{"formula": "Bi2LiPuSn2", "sg": "P6_3/mmc", "xc": "ML-GGA-PBEsol", "volume [Å³/atom]": 26.8}
{"formula": "Fr2MgF8", "sg": "Pnma", "xc": "ML-r²SCAN+rVV10", "volume [Å³/atom]": 18.5}